FrGa(SeO4)2 (C2/c, monoclinic); ML-DFT (r2SCAN); formation energy from the elements: -1.2 eV atom⁻¹
copper niobium selenide (P-43m, cubic), Nb vacancy (VNb); ML-r²SCAN with HSE06 band edges (remark: further charges may be stable); acceptor ionization energy (0/-): 1.0 eV
double-layer Ta2PtSe6; ML-r²SCAN+rVV10 (remark: this method failed a lab check); interlayer separation energy: 0.34 J m-2
LiCrO2 (R-3m), (10-14) surface; ML-r²SCAN+U; specific surface energy: 1.2 J m-2
La4GePSe2 (P2/m); ML-r²SCAN+rVV10; plasma frequency: 3.3 eV
amorphous Ge40S38Te22; ML-r²SCAN+rVV10 (remark: a learned potential made the glass); density: 4.1 g/cm³
CuGe13Si17P (Pm, monoclinic); ML-r²SCAN+rVV10; plasma frequency: 1.1 eV
Er3CuGeS7 (P6_3, hexagonal), Cu vacancy (VCu); ML-DD-RSH-CAM (remark: further charges may be stable; 4f levels left out); (+/0) defect level above the top of the valence band: 0.3 eV
Sc9Nb3Sn3N8As3 (Pm, monoclinic); ML-DFT (PBEsol); shear elastic modulus: 59 GPa
HfTaRu2 (P4/mmm, tetragonal); ML-DFT (r2SCAN); plasma frequency: 4.9 eV
Sm6Po2TeS6 (P-3m1, trigonal), T = 300 K; ML-DFT (r2SCAN); κ_lat without phonon-isotope scattering: 2.4 W/m·K
Mg3WO6 (R-3), Mn on Mg's site, in the growth that favours it most; ML-r²SCAN with HSE06 band edges (remark: further charges may be stable); defect formation enthalpy with the Fermi energy at midgap: -0.5 eV